According to ML-r²SCAN, Pd<sub>2</sub>Ge deposited on ZnS(110) has a specific interfacial energy of 1.34 J/m².
According to ML-r²SCAN, NbPtSi deposited on AlN(10-10) has a specific interfacial energy of 2.45 J/m².
At the ML-r²SCAN level, GdB<sub>6</sub> deposited on 3C-SiC(110) shows a specific interfacial energy of 2.48 J/m².
At the ML-r²SCAN level, La<sub>3</sub>In deposited on Si(100), with Ga segregation shows a specific interfacial energy of -0.90 J/m².
According to ML-r²SCAN, ZrGa<sub>2</sub> deposited on InP(100) has a specific interfacial energy of 0.37 J/m².
At the ML-r²SCAN level, Mg5Ga2 on AlGaSb2(001) shows a specific interfacial energy of 0.31 J/m².
At the ML-r²SCAN level, TaRu on InAlP2(001) shows a specific interfacial energy of 0.35 J/m².
At the ML-r²SCAN level, PtSi on InAlP2(001) shows a specific interfacial energy of 0.70 J/m².